Machine-learning estimates, not calculations

cubic LaAlO3(110) covered by cubic FeRh(100)
functional: ML-r2SCAN+rVV10
remark: this method failed a lab check: work of separation
work of separation: 2 J/m^2

P63/mmc Ti3SiC2(0001) on P-3m1 Ge2As2Te5(0001)
functional: ML-r2SCAN+rVV10
remark: this method failed a lab check: work of separation
work of separation: 2.6 J/m^2

cubic LuS(100) covered by orthorhombic BaPd(010)
functional: ML-r2SCAN+rVV10
work of separation: 0.6 J/m^2

orthorhombic Sr2Ge(100) covered by CsCl-type NdHg(111)
functional: ML-r2SCAN+rVV10
remark: this method failed a lab check: work of separation
work of separation: 1.3 J/m^2

orthorhombic Nb2B3(010) covered by cubic HfC(100)
functional: ML-r2SCAN+rVV10
work of separation: 5.3 J/m^2

orthorhombic Cu2GeTe3(101) covered by orthorhombic Ru2Si(100)
functional: ML-r2SCAN+rVV10
work of separation: 3 J/m^2

trigonal Ni2In3(01-11) covered by bcc V(100)
functional: ML-r2SCAN+rVV10
work of separation: 3.6 J/m^2

rock-salt KF(100) covered by cubic CoAl2O4(100)
functional: ML-r2SCAN+rVV10
work of separation: 1 J/m^2

cubic InSb(110) covered by L21 Co2FeAl(110)
functional: ML-r2SCAN+rVV10
remark: this method failed a lab check: work of separation
work of separation: 1.8 J/m^2

α-Ga(111) covered by trigonal Ta2C(0001)
functional: ML-r2SCAN+rVV10
work of separation: 3.7 J/m^2

rhombohedral NaHoS2(10-14) covered by orthorhombic InGaN2(100) [wurtzite (11-20)]
functional: ML-r2SCAN+rVV10
work of separation: 1.5 J/m^2

trigonal Ge2As2Te5(0001) covered by cubic Li2S(111)
functional: ML-r2SCAN+rVV10
work of separation: 0.4 J/m^2

orthorhombic CaZrO3(001) covered by AlB2-type YSi2(10-10)
functional: ML-r2SCAN+rVV10
remark: this method failed a lab check: work of separation
work of separation: 1.1 J/m^2

P63mc Ru7B3(10-10) on P-6m2 TaN(10-11)
functional: ML-r2SCAN+rVV10
work of separation: 5 J/m^2

triclinic CaGe2O5(100) covered by hexagonal BN(0001)
functional: ML-r2SCAN+rVV10
work of separation: 0.3 J/m^2

rhombohedral CuInO2(01-12) covered by hexagonal Ti2AlC(0001)
functional: ML-r2SCAN+rVV10
remark: this method failed a lab check: work of separation
work of separation: 3.9 J/m^2

rock-salt LuN(100) covered by cubic ZnSe(110)
functional: ML-r2SCAN+rVV10
work of separation: 0.5 J/m^2

B2 TbMg(111) covered by hexagonal HfB2(10-11)
functional: ML-r2SCAN+rVV10
work of separation: 2.7 J/m^2

Ca(111)/Hf-terminated SrHfO3(101) stack
functional: ML-r2SCAN+rVV10
remark: this method failed a lab check: a work of adhesion's change between two substrates
work of separation: 1.3 J/m^2

Rh(111) on TiAl-ended Ti3AlN(001) (antiperovskite structure)
functional: ML-r2SCAN+rVV10
remark: this method has passed no lab check, and failed one on pairs that react
work of separation: 4.8 J/m^2

orthorhombic GdAlO3(001) covered by hexagonal Co(10-10)
functional: ML-r2SCAN+rVV10
remark: this method failed a lab check: work of separation
work of separation: 1.7 J/m^2

rhombohedral Bi2Te3(0001) covered by hexagonal perovskite Ba5Ta4O15(0001)
functional: ML-r2SCAN+rVV10
work of separation: 0.3 J/m^2

antiperovskite Ti3AlN(100) covered by AlB2-type YSi2(11-20)
functional: ML-r2SCAN+rVV10
work of separation: 2.4 J/m^2

tetragonal SrHBr(001) covered by cubic Ca3SnO(100)
functional: ML-r2SCAN+rVV10
work of separation: 0.4 J/m^2